ML estimates for possibly hypothetical materials

With an ML model of a dielectric-dependent hybrid + SOC, we obtain for Sr0.5Pb0.5Zr0.5Sn0.5O3/SrSnxTi1−xO3 (x = 0.25), strained to SrSnO3 (001) (remark: this method failed a lab check) a hole barrier from the first layer into the second of 0.57 eV. With ML-r²SCAN, we obtain for a largely disordered YMo/a-Al2O3 gate stack (remark: a learned potential made the glass) a unrelaxed work of separation of 4.05 J/m². Calculations on a neutral vacancy on the Al sublattice in orthorhombic Sr3Al2Si2 in Immm, orthorhombic (Al-rich) with ML-r²SCAN yield a formation energy of 1.78 eV. With ML-RPBE, we obtain for the (010) face of orthorhombic PaNiAg4 in Cmcm, orthorhombic an adsorption energy of OH by RPBE of -0.56 eV. Calculations on tetragonal TiTaAgRh in P4mm, tetragonal with ML-r²SCAN yield a formation energy of -0.30 eV per atom. With ML-r²SCAN with HSE06 band edges, we obtain for a F substitutional on O in cubic Ra2PaAmO6 in Fm-3m, cubic (remark: further charges may be stable) a transition level above valence band (+1/0) of 2.38 eV. Calculations on KGdS4 in Pm with ML-r²SCAN yield an estimated band gap of 1.61 eV. With ML-r²SCAN+rVV10, we obtain for the (010) face of orthorhombic RbYTe2 in Immm, orthorhombic an ionization potential of 4.35 eV. Calculations on BaHfxSn1−xO3 (x = 0.25)/PbZrO3, strained to PbHf0.25Sn0.75O3 (001) with an ML model of a dielectric-dependent hybrid + SOC (remark: this method failed a lab check) yield an electron barrier from the first layer into the second of 0.18 eV. With ML-r²SCAN, quasi-harmonic to first order, we obtain for Sc3B5C in P-62m a mean linear thermal expansion at 300 K by r2SCAN of 6.4 10⁻⁶/K. With ML-r²SCAN+U, we obtain for triclinic Ni4O3(SO4) in P1, triclinic a formation energy of -1.26 eV per atom. With ML-r²SCAN, quasi-harmonic to first order, we obtain for monoclinic Ba3Au8Bi3 in C2/m, monoclinic a mean linear thermal expansion at 300 K by r2SCAN of 19.2 10⁻⁶/K.